According to ML-r2SCAN+rVV10, amorphous silicon boron phosphorus oxide (B/(Si+B+P) = 0.22, P/(Si+B+P) = 0.06) (remark: a learned potential made the glass) has an E-modulus of 52.2 GPa. According to ML-r2SCAN+rVV10, the (011̄3) face of manganese(II) bromide (MnBr₂) in P3̄m1 has a surface energy per unit area of 0.27 J m⁻². At the ML-r²SCAN level, a NiAs₂/CdS(0001̄) stack shows a specific interfacial energy of 0.99 J m⁻². At the ML-r2SCAN and r2SCAN+rVV10 level, Li3SnF6 in C222 shows a high-frequency dielectric constant of 2.31.